* Np₂H₂IO₃ [P3m1]: ML-r²SCAN+rVV10 m_h* 13.2 m₀